Note: every value here is a machine-learned estimate of the named method's result; none was calculated or measured. Some random noise has been added.

Applied to In on the Ge sublattice at the Ge(001) face beneath a layer of NiSi (remark: an idealized interface), ML-predicted r2SCAN gives the segregation energy (best interface site versus semiconductor bulk, negative values favour pile-up) as -1.5 eV.
The bulk-to-interface transfer energy (dopant energy at the best interface site minus that in the semiconductor) obtained with ML-predicted r2SCAN for an interface between amorphous B0.9Hf0.1O1.55 and Si(001) containing one Zr atom in an interstitial position (remark: an idealized interface; a learned potential made the glass) is about -0.3 eV.
Density functional theory with ML-predicted r2SCAN puts the bulk-to-interface transfer energy (dopant energy at the best interface site minus that in the semiconductor) for interstitial Mo at the interface that Si(001) forms with amorphous Zr0.9Al0.1O1.95 (remark: an idealized interface; a learned potential made the glass) at 0.1 eV.
The ML-predicted r2SCAN data give the bulk-to-interface transfer energy (dopant energy at the best interface site minus that in the semiconductor) for one Sb atom in place of a host Si atom at the Si(001) face beneath a layer of amorphous HfSiO4 (remark: an idealized interface; a learned potential made the glass) as -0.19 eV.
Within the ML-predicted r2SCAN approximation, the interface segregation energy (referenced to the dopant inside the semiconductor, negative if the best interface site attracts it) for LaGe (relaxed from COD 7222537) on Ge(110) with a single Te atom replacing Ge at the interface (remark: an idealized interface) takes the value about -2.7 eV.
The value we adopt for the ML-predicted r2SCAN dopant segregation energy of N substituting for Si at an interface site in the amorphous La0.8Si0.2O1.6/Si(001) stack (remark: an idealized interface; a learned potential made the glass) is about -1.34 eV.
ML-predicted r2SCAN predicts the best-site segregation energy for the Sn-on-Si substitution at the interface of SiGe(001) with an overlayer of NiSi (remark: an idealized interface) to be about -0.76 eV.
At the ML-predicted r2SCAN level, the best-site segregation energy for a single In atom replacing Si at the junction of Al and Si(111) (remark: an idealized interface) is -0.6 eV.
The dopant segregation energy (positive if the dopant prefers the semiconductor interior to every interface site) obtained with ML-predicted r2SCAN for a single Li interstitial at an interface site in the Sc (hcp)/Si(001) stack (remark: an idealized interface) is -0.7 eV.
As for an interstitial F atom at the interface between Tl (hcp) and SiGe(110) (remark: an idealized interface), the bulk-to-interface segregation energy with ML-predicted r2SCAN comes out at -1.92 eV.
Our ML-predicted r2SCAN estimate of the bulk-to-interface segregation energy for the EuSi2/Si(110) interface with interstitial Hf (remark: an idealized interface) is -3.3 eV.
In the case of the Sn-on-Si substitution at the Ta/Si(001) interface (remark: an idealized interface), the best-site segregation energy from ML-predicted r2SCAN is about -0.3 eV.
